Estimates, from a fitted model

material=the Mg-Cu compound MgCu, property=ML-estimated elastic stiffness c_44, value=44 gigapascals

Nb₃Sb₇ (niobium antimonide) (Im-3m); ML-estimated elastic constant C44; 70 GPa